All results below come from a machine-learned surrogate that estimates what the named method would give; none is a calculation or measurement. Some random noise has been added.

Density functional theory with ML-predicted HSE06 hybrid DFT puts the complex binding energy for neutral defects (positive if bound) for the F–Na complex (F<sub>O</sub>–Na<sub>i</sub>) in α-quartz GeO<sub>2</sub> at 0.32 eV.
According to ML-predicted HSE06 hybrid DFT, the E_bind for neutral pair from neutral constituents (positive means attraction) for a pair made of a beryllium dopant on a zinc site and a fluorine dopant on a tellurium site in ZnTe (F-43m, #216) equals 0.43 eV.
Within ML-predicted r2SCAN meta-GGA, the work of adhesion (energy per area to part the interface into relaxed surfaces, leaving the impurity where the energy is lower) for an overlayer of copper(111) on hafnium silicate (100) with an amount of N equivalent to 1/3 ML at the buried interface (remark: not checked against measurements) comes to 0.19 J/m².
The binding energy of the complex for neutral defects (positive means attraction) for Bi on Ga's site next to C on Sb's site in zinc-blende GaSb (F-43m), according to ML-predicted HSE06 hybrid DFT, is about 1.6 eV.
When platinum silicide (011) covered first with 3.2 O atoms per square nanometre and then with rhodium(111) (remark: not checked against measurements) is treated with ML-predicted r2SCAN meta-GGA, the work of separation after relaxation is 1.9 J/m².
Question: For molybdenum diboride (10-14) coated with copper(111), with 7.1e14 atoms/cm² of Ti at the boundary (remark: this method has passed no lab check, and failed one on pairs that react), what is the interfacial work of separation (both surfaces relaxed, impurity retained by the one that binds it more strongly) in ML-predicted r2SCAN+rVV10? Answer: about 3.3 J/m².
The ML-predicted r2SCAN meta-GGA value of the best-site segregation energy for Zn on a host lattice site at the boundary between silicon(100) and a film of Pt3In (remark: an idealized interface) is -2.2 eV.
Turning to a F–W defect pair (F(Ge)–W(i)) in zinc-blende SiGe (F-43m, ordered mixed crystal), the ML-predicted HSE06 hybrid DFT pairing energy (neutral pair from neutral constituents, isolated defects minus complex) amounts to 2.1 eV.
In the ML-predicted r2SCAN meta-GGA description of the nickel monoaluminide (110)/dititanium nitride (110) interface after the addition of a sheet density of 4.8e14 Cr atoms per cm² (remark: not checked against measurements), the relaxed work of separation (impurity left on the energetically preferred surface) is about 3.11 J/m².
Question: For PdCoO2(01-12) covered first with 4.6e14 O atoms per square centimetre and then with silver(001) (remark: this method has passed no lab check, and failed one on pairs that react), what is the interfacial work of separation in ML-predicted r2SCAN+rVV10? Answer: 1.84 J/m².
Next is Sb on Ge's site next to interstitial Sc in zinc-blende SiGe (F-43m, an ordered alloy), where ML-predicted HSE06 hybrid DFT puts the binding energy Eb for neutral defects (positive = bound) at about 0.9 eV.
The solute segregation energy (energy with the dopant at its preferred interface site less that with it in the semiconductor) for one Zn atom in place of a host Ge atom sitting between the rhodium germanide (MnP type) film and the germanium(100) surface (remark: an idealized interface), according to ML-predicted r2SCAN meta-GGA, is -0.61 eV.
The short answer is that the ML-predicted HSE06 hybrid DFT pairing energy for neutral defects (energy released on pairing) for Cu on Y's site next to interstitial C in cubic Y2O3 (Ia-3) is 3.7 eV.
